Estimates from a network trained on simulations for known or invented materials.

DyHo6S6N3 (P63/m) | ML-r2SCAN+rVV10 (remark: 4f levels left out) | estimated electronic band gap: 1.96 eV